Calculated results with some random noise added

approximate HSE06 gives a complex of a F atom occupying an O site and Sr on the Zr site in monoclinic ZrO2 (remark: the host may rearrange around F_O–Sr_Zr(+2); the host may rearrange around F_O–Sr_Zr(+1)) a location of ε(+2/+1) above the valence band edge of 0.19 eV.